ScRuZn4 (Pmma, No. 51) / ML-r2SCAN / ωp 3.72 eV
WCu4ZnAl2 (R-3m, No. 166) / ML-r2SCAN / ωp 4.96 eV
MnRuAl3 (I4mm, No. 107) / ML-r2SCAN / ωp 3.21 eV
Sc3MgIr4 (R-3m, No. 166) / ML-r2SCAN / ωp 5.99 eV